Estimated by a model fitted to DFT

When Sn on Si's site next to a vacancy of O in alpha-quartz SiO2 (P3221) is calculated with ML-HSE06, the stabilization energy of the pair in Sn_Si(-1) + v_O(0) → Sn_Si–v_O(-1) is 1.89 eV.
We ran ML-predicted HSE06 on the C_As-P_Ga pair in zinc-blende GaAs and found that its charge-conserving binding energy for C_As(-1) + P_Ga(0) → C_As–P_Ga(-1) is 0.2 eV.
When the nearest-neighbour configuration of a single Mn atom replacing Ti and one Fe atom in an interstitial position in anatase TiO2 is calculated with estimated HSE06 (remark: shallow levels aren't counted), the thermodynamic charge transition level (+1/0) from the valence band is 2.41 eV.
When As on O's site next to interstitial Co in alpha-SnO (P4/nmm) is calculated with surrogate HSE06, the reaction energy gain for As_O(-1) + Co_i(+2) → As_O–Co_i(+1) is 0.77 eV.
When the first-neighbour pair formed by Li at a site normally held by Hf and a vacant Hf site in Hf0.5Zr0.5O2 in hafnia's polar orthorhombic form, with Hf and Zr in alternate (001) planes is calculated with estimated HSE06 (remark: shallow levels aren't counted), the position of the -2/-3 level above the VBM is 1.91 eV.
When F substituting Ni and migrating via a Ni vacancy in Ni (Fm-3m) (fcc) is calculated with ML-estimated r2SCAN, the migration enthalpy is 0.97 eV.
When a La_Si substitution next to Zr on the Hf site in HfSiO4 (I41/amd) is calculated with ML-estimated HSE06, the binding energy, neutral complex from neutral partners is 0.23 eV.
We ran ML-estimated HSE06 on a complex of an In atom occupying a Hf site and Na replacing a Hf atom in HfO2 (Pca21) and found that its binding energy of the pair in charge state -4 is -0.39 eV.